A fitted model's guesses for known or invented materials (not first-principles results):

ML-r²SCAN gives LuLaGeS4 (P2_1/m, #11) a mean electron effective mass of 0.64 m_e. ML-r²SCAN+U gives Sc7W12TcO48 (P1) a mean electron effective mass of 6.2 m_e. ML-r²SCAN gives ordered SrZr0.5Ti0.5N2 (P4mm, #99) a mean electron effective mass of 0.37 m_e. ML-r²SCAN+U gives Na8NpTl8Sb7Br48 (P-1) a mean electron effective mass of 5.4 m_e. ML-r²SCAN+rVV10 predicts that O12Li8N4S (C2/c) has a mean electron effective mass of 12.0 m_e. ML-r²SCAN+rVV10 predicts that Dy6H10N4 (P21/c) has a mean electron effective mass of 0.87 m_e. ML-r²SCAN+U predicts that AlZn2Ga2O8 (Cc, #9) has a mean electron effective mass of 7.3 m_e. ML-r²SCAN predicts that Na5AgCl6 (C2/m, #12) has a mean electron effective mass of 0.45 m_e.